Surrogate-model predictions (not simulated directly)

ML-r2SCAN run on orthorhombic K2CeNpP4O15 (Imm2, no. 44) (remark: without LO-TO splitting) finished: highest optical phonon frequency at Γ = 1191 1/cm
ML-r2SCAN run on Sr2CaAlGe2Ir3 (P3) (remark: without LO-TO splitting) finished: highest optical phonon frequency at Γ = 329 1/cm
ML-r2SCAN run on orthorhombic Mo2BN (Cmcm, no. 63) (remark: without LO-TO splitting) finished: highest optical phonon frequency at Γ = 747 1/cm
ML-r2SCAN run on triclinic Pr3HfAs2I7 (P1, no. 1) (remark: without LO-TO splitting) finished: highest optical phonon frequency at Γ = 222 1/cm